Within ML-r2SCAN, a neutral In vacancy in Pu₂InSe (space group Cmcm, No. 63) (In-rich conditions) is found to have an E_f of 1.88 eV.

A neutral Cu vacancy in Cr₆Cu₆AsS₁₅ (space group R-3m, No. 166) (Cu-rich conditions) was studied in ML-r2SCAN, where its E_f equals 1.20 eV.

Within ML-r2SCAN, a neutral O vacancy in RuVO₄ (space group I4₁md, No. 109) (O-rich conditions) is found to have an E_f of 3.51 eV.

A neutral Ge vacancy in TmPtGe₂ (space group Immm, No. 71) (Ge-rich conditions) was studied in ML-r2SCAN, where its E_f equals 1.27 eV.